ordered ZnSnAs₁.₅P₀.₅ (C2, monoclinic) was studied in ML-DFT-r2SCAN, where its Poisson ratio equals 0.26. W4PdB (P4/mcc) was studied in ML-DFT-r2SCAN, where its Poisson ratio equals 0.30. Ag(C₆H₆As₄)(PF₆) (P1̄, triclinic) was studied in ML-r²SCAN+rVV10, where its Poisson ratio equals 0.29. Within ML-DFT-r2SCAN, PrAl₂Si₂ (P3̄m1, trigonal) is found to have a Poisson ratio of 0.26. YTaRu₆ (Fm3̄m, cubic) was studied in ML-DFT-r2SCAN, where its Poisson ratio equals 0.31. Within ML-DFT-r2SCAN, Ba₂AlRuO₆ (Fm3̄m, cubic) is found to have a Poisson ratio of 0.25. Within ML-DFT-r2SCAN, Ti₄NbCo₃Sn₃ (Aea2, orthorhombic) is found to have a Poisson ratio of 0.28. TlSb2Se4 (C2/m) was studied in ML-r²SCAN+rVV10, where its Poisson ratio equals 0.35. Within ML-DFT-r2SCAN, Ti₂Au₃Cu₃ (R32, rhombohedral) is found to have a Poisson ratio of 0.37. Y₂RhPtSn₄ (Amm2, orthorhombic) was studied in ML-DFT-r2SCAN, where its Poisson ratio equals 0.37. Ru₉H₁₂O₃S (R3̄m, rhombohedral) was studied in ML-r²SCAN+rVV10, where its Poisson ratio equals 0.32. MgMnF₄ (P2₁/c, monoclinic) was studied in ML-r²SCAN+U, where its Poisson ratio equals 0.32.